AgMgGaSe3 [Cm, #8] by ML-r2SCAN+rVV10 -> estimated energy gap 0.73 eV
W (tungsten), dilute Ir dopant by ML-DFT-r2SCAN -> impurity solution energy relative to its pure element 0.73 eV
In0.25Ga0.75Sb/In0.3125Ga0.6875As0.5P0.5 on GaSb(001) by ML-HSE06 + SOC (remark: this method failed a lab check) -> VBM of the first layer relative to the second layer 0.50 eV
Ba6Ag2O [P21/c, #14], (011) surface plane by ML-DFT-PBEsol -> surface energy γ 0.38 J m-2